Estimated by a model fitted to DFT

- wurtzite GaN [#186], Sc-Mo pair (ScGa–MoGa): surrogate HSE06 (remark: shallow levels aren't counted) (0/1+) level relative to the valence band maximum 2.49 eV
- rhombohedral LaAlO3 [R-3c], Ga on La's site next to Hf on La's site: estimated HSE06 (remark: shallow levels aren't counted) (2-/1-) level relative to the valence band maximum 5.03 eV
- diamond-cubic Ge, Cl-Sb pair (Cl(i)–Sb(Ge)): ML-predicted HSE06 (remark: shallow levels aren't counted) (0/1+) level relative to the valence band maximum 0.41 eV
- baddeleyite (ZrO2), Si-In pair (SiZr–InZr): ML-predicted HSE06 (remark: shallow levels aren't counted) (1+/2+) level relative to the valence band maximum 0.3 eV
- monoclinic HfO2 [P21/c], interstitial Cu next to interstitial O: ML-HSE06 (remark: shallow levels aren't counted) (3-/1-) level relative to the valence band maximum 5.25 eV
- 2H-WS2 [P63/mmc], C on S's site next to Hf on W's site: estimated HSE06 (remark: shallow levels aren't counted) (2-/1-) level relative to the valence band maximum 0.85 eV
- wurtzite AlN, Se-Mo pair (SeN–MoAl): ML-HSE06 (remark: shallow levels aren't counted) (0/1+) level relative to the valence band maximum 3.87 eV
- cubic diamond (C), defect pair of the vanadium interstitial and Al on a lattice site: estimated HSE06 (remark: shallow levels aren't counted) (1+/2+) level relative to the valence band maximum 0.13 eV
- low quartz (SiO2), F-Sb pair (F(i)–Sb(Si)): ML-HSE06 (remark: shallow levels aren't counted) (0/1+) level relative to the valence band maximum 0.33 eV
- α-quartz GeO2 [P3121], La on Ge's site next to interstitial vanadium (V, which isn't a vacancy): ML-HSE06 (remark: shallow levels aren't counted) (1-/0) level relative to the valence band maximum 5.33 eV
- rutile SnO2 [P42/mnm], As on O's site next to Sc on Sn's site: ML-predicted HSE06 (remark: shallow levels aren't counted) (0/2+) level relative to the valence band maximum 2.02 eV
- HfZrO4 [#7], Zr-Y pair (ZrO–YZr), ordered alloy phase: ML-HSE06 (remark: shallow levels aren't counted) (3-/2-) level relative to the valence band maximum 5.18 eV
- α-Al2O3 [R-3c], Y on Al's site next to interstitial Ni: ML-HSE06 (remark: shallow levels aren't counted) (2+/3+) level relative to the valence band maximum 0.85 eV
- beta-Si3N4, H-Te pair (H(i)–Te(N)): surrogate HSE06 (remark: shallow levels aren't counted) (2-/0) level relative to the valence band maximum 5.36 eV
- 4H-SiC [P63mc], interstitial Mn next to interstitial O: ML-predicted HSE06 (remark: shallow levels aren't counted) (1+/2+) level relative to the valence band maximum 0.83 eV
- antiferrodistortive SrTiO3, W-Ca pair (WTi–CaSr): ML-HSE06 (remark: shallow levels aren't counted) (0/1+) level relative to the valence band maximum 3.32 eV
- wurtzite ZnO, H-P pair (H(i)–P(O)): ML-HSE06 (remark: shallow levels aren't counted) (2+/4+) level relative to the valence band maximum 0.05 eV
- B1 MgO, vacancy-Sb pair (VMg–SbMg): ML-estimated HSE06 (remark: shallow levels aren't counted) (3-/1-) level relative to the valence band maximum 6.23 eV
- diamond cubic Si, Mn-N pair (Mn(i)–N(Si)): ML-HSE06 (remark: shallow levels aren't counted) (0/1+) level relative to the valence band maximum 0.54 eV
- 3C-GaP, Ca-Ba pair (CaGa–BaGa): ML-predicted HSE06 (remark: shallow levels aren't counted) (1-/0) level relative to the valence band maximum 0.59 eV
- beta-Ga2O3, Cu-Ta pair (Cu(i)–Ta(Ga)): ML-predicted HSE06 (remark: shallow levels aren't counted) (1+/2+) level relative to the valence band maximum 3.18 eV
- rutile TiO2 [#136], Mg-Ca pair (MgTi–CaTi): surrogate HSE06 (remark: shallow levels aren't counted) (2-/0) level relative to the valence band maximum 0.53 eV
- cubic Y2O3 [Ia-3], Hf on Y's site next to Se on O's site: estimated HSE06 (remark: shallow levels aren't counted) (1-/0) level relative to the valence band maximum 5.25 eV
- zinc-blende BAs, substitutional Si on the B site paired with substitutional Br on the As site: ML-estimated HSE06 (remark: shallow levels aren't counted) (2+/3+) level relative to the valence band maximum 0.09 eV
- zinc blende ZnS, vacancy-Ga pair (VZn–GaZn): surrogate HSE06 (remark: shallow levels aren't counted) (1-/1+) level relative to the valence band maximum 0.59 eV
- HfSiO4 [#141], W-C pair (WSi–CSi): estimated HSE06 (remark: shallow levels aren't counted) (0/1+) level relative to the valence band maximum 4.16 eV
- hexagonal La2O3 [P-3m1], Ga on La's site next to interstitial Co: ML-estimated HSE06 (remark: shallow levels aren't counted) (3-/2-) level relative to the valence band maximum 4.9 eV
- InGaZnO4 [P2/m], K on Ga's site next to N on O's site, an ordered alloy: ML-HSE06 (remark: shallow levels aren't counted) (3+/4+) level relative to the valence band maximum 0.59 eV